ML estimates (not calculations).

## interface of PbTi₀.₂₅Ge₀.₇₅O₃ with Sr₀.₅Pb₀.₅HfO₃, coherently strained to (001)-oriented Ba₀.₅Pb₀.₅Sn₀.₅Ti₀.₅O₃
an ML model of a dielectric-dependent hybrid + spin-orbit coupling results
remark: this method failed a lab check
conduction band offset of Sr₀.₅Pb₀.₅HfO₃ with respect to PbTi₀.₂₅Ge₀.₇₅O₃: 1.70 eV

## CuS on InP(110)
ML-r2SCAN with HSE06 band edges results
remark: this method failed a lab check
electron injection barrier: 0.36 eV

## interface of In₀.₀₆₂₅Al₀.₂₅Ga₀.₆₈₇₅N with AlGaN (43.75% Al), coherently strained to (0001)-oriented GaN
ML-HSE06 + spin-orbit coupling results
remark: this method failed a lab check
conduction band offset of Al₀.₄₃₇₅Ga₀.₅₆₂₅N with respect to In₀.₀₆₂₅Al₀.₂₅Ga₀.₆₈₇₅N: 0.41 eV

## a-In₀.₅₃Ta₀.₃₂Ga₀.₁₅O₁.₈₂
ML-r2SCAN+rVV10 results
remark: a learned potential made the glass
E: 104 GPa

## amorphous calcium aluminum hafnium oxynitride (Al/(Ca+Al+Hf) = 0.28, Hf/(Ca+Al+Hf) = 0.18, N/(N+O) = 0.09)
ML-r²SCAN results
remark: a learned potential made the glass
εs: 13.3

## amorphous HfO₂/InTc interface, with 7 O/nm² at the interface
ML-r²SCAN results
remark: a learned potential made the glass
unrelaxed work of separation: 2.29 J/m^2

## amorphous SiO2/HfO2 with an oxide layer of 75% Ag and 25% Al
ML-r²SCAN results
remark: a learned potential made the glass; this method failed a lab check; the HfO2 is largely crystalline
threshold voltage shift: -0.799 V

## Hf₂ZnSi₄ (Cmcm, no. 63)
ML-r²SCAN results
Drude plasma frequency: 3.21 eV

## BaAlClO₆ (P312, no. 149)
ML-r²SCAN results
effective mass of a hole (m*h): 5.1 mₑ

## ScCrSi₂ (Pbam, no. 55)
ML-r²SCAN results
predicted energy gap: 0.00 eV

## MgCo₂(PO₄)₂ (P2₁/c, no. 14)
ML-HSE results
electronic contribution to the dielectric constant: 2.71

## double-layer Hf₃Te₂
ML-r2SCAN+rVV10 results
remark: this method failed a lab check
work of adhesion: 0.459 J/m^2